# Approximate values from a learned model for materials that may not exist

formula & method & result \\
\hline
Fm-3m Ba2MgWO6(110) on Fm-3m LiI(100) & ML-r²SCAN+rVV10 with HSE06 band edges & valence band discontinuity ΔE$_{v}$ (positive if higher in Ba$_{2}$MgWO$_{6}$) -1.51 eV \\
lithium sulfide (110)/strontium titanate (100) heterointerface & ML-r²SCAN+rVV10 with HSE06 band edges & valence band discontinuity ΔE$_{v}$ (positive if higher in Li$_{2}$S) 1.48 eV \\